Estimates, from a fitted model

For each compound: ML-estimated formation enthalpy [eV/atom]; ML-estimated melting point [K]; ML-estimated Debye θ [kelvins]; ML-estimated shear modulus [GPa]
Ni3Bi4 | -0.04, 840, 174, 25
SbPd3 | -0.48, 1300, 213, 32
YLa2 | -0.04, 1200, 164, 16
MgO2 (magnesium peroxide) | -2.08, 1700, 816, 90
Ni2PdIr | 0.03, 1600, 349, 90
Na4BiC3O8 | -1.68, 1000, 326, 20
C3N2 | 0.41, 570, 447, 20
Ce5Si3 | -0.72, 1600, 222, 29
BrAuO3 | -0.05, 560, 185, 15
YCo2Ni | -0.27, 1400, 310, 43
Cs4CdFeBr9 | -1.56, 770, 124, 6.6
Cs3BH6 | -0.36, 660, 155, 6.3
ScTePI3F9 | -2.24, 550, 155, 7.0
LuBr3 (lutetium bromide) (#12) | -2.12, 1200, 134, 9
Hf2Y2S7 | -2.06, 1800, 304, 41
Rb4IrO4 | -1.39, 1000, 193, 14